ML-r2SCAN meta-GGA gives (B,Mg)Ox-inserted amorphous SiO2/HfO2 (inserted cations: 50% B, 50% Mg) (remark: a learned potential made the glass; this method failed a lab check; the HfO2 is largely crystalline) a Vth shift of -0.28 V.
ML-r2SCAN meta-GGA predicts that CaPd5Sb2 (Immm) has a ΔEf of -0.6 eV atom⁻¹.
ML-HSE06+SOC predicts that In0.125Al0.625Ga0.25N/In0.3125Al0.3125Ga0.375N, strained to Al0.375Ga0.625N (0001) (remark: this method failed a lab check) has a valence band step from In0.3125Al0.3125Ga0.375N to In0.125Al0.625Ga0.25N of -0.4 eV.
ML-r2SCAN+rVV10 gives Ce4Si3 (I-43d) a modulus of rigidity (G) of 35 GPa.
ML-HSE06+SOC predicts that Ga0.0625In0.9375As/Zn0.3125Cd0.25Mg0.4375S, strained to In0.75Al0.25As (001) (remark: this method failed a lab check) has a valence band step from Zn0.3125Cd0.25Mg0.4375S to In0.9375Ga0.0625As of 1.5 eV.
ML-r2SCAN+U+rVV10 predicts that the (011) surface of Cr3(PO4)2 (P21/c) has an ionisation energy of 4.7 eV.
ML-r2SCAN meta-GGA gives CoTi2Se2S2 (C2/m) a ΔEf of -1.2 eV atom⁻¹.
ML-r2SCAN+rVV10 gives NaF(100) grown on Mg3NF3(100) (remark: this method failed a lab check) a work of separation W_sep of 0.8 J/m2.
ML-HSE06 hybrid DFT gives Ba3GeO5 (P4/ncc) an estimated energy band gap of 4.6 eV.
ML-DFT (PBEsol) predicts that Cu2P4O11 (C2/c) has a modulus of rigidity (G) of 22 GPa.
ML-r2SCAN meta-GGA gives crystalline Ti3ZrN4 on amorphous ZrO2 with 2 O/nm² between them (remark: a learned potential made the glass) an unrelaxed W_sep of 3.7 J/m2.
ML-r2SCAN meta-GGA gives amorphous Mo76Ta13Co11 (remark: a learned potential made the glass) a volumetric mass density of 10.9 g/cc.